Formula & Functional & Remark & Effective work function (EWF) [eV] \\
\hline
Lu$_{3}$Pd/a-Al$_{2}$O$_{3}$ stack & ML-DFT (r2SCAN) & a learned potential made the glass; this method failed a lab check & 3.39 \\
Ni$_{3}$Mn/a-HfO$_{2}$ stack & ML-DFT (r2SCAN) & a learned potential made the glass; this method failed a lab check & 4.27 \\